At the ML-r2SCAN+rVV10 level, amorphous Ti46Ta44Ge10 oxide (remark: a learned potential made the glass) shows an energy of formation ΔE_f of -3.00 eV per atom. According to ML-r2SCAN, Sr0.34Cu0.34B0.32 glass (remark: a learned potential made the glass) has an energy of formation ΔE_f of -0.08 eV per atom. According to ML-r2SCAN+rVV10, amorphous P0.56Si0.24Mg0.11Ti0.09O2.17 (remark: a learned potential made the glass) has an energy of formation ΔE_f of -2.64 eV per atom. According to ML-r2SCAN+rVV10, amorphous Al0.72La0.19B0.09O1.5 (remark: a learned potential made the glass) has an energy of formation ΔE_f of -3.29 eV per atom. According to ML-r2SCAN+rVV10, amorphous Ta53Hf25Mg22 oxide (remark: a learned potential made the glass) has an energy of formation ΔE_f of -3.21 eV per atom. According to ML-r2SCAN+rVV10, amorphous (SiO2)0.385(HfO2)0.323(ZrO2)0.25(Lu2O3)0.042 (remark: a learned potential made the glass) has an energy of formation ΔE_f of -3.40 eV per atom. According to ML-r2SCAN+rVV10, amorphous Bi42Ni41Ti17 oxide (remark: a learned potential made the glass) has an energy of formation ΔE_f of -1.78 eV per atom. According to ML-r2SCAN+rVV10, Na0.38Nb0.28Ge0.34 glass (remark: a learned potential made the glass) has an energy of formation ΔE_f of -0.04 eV per atom.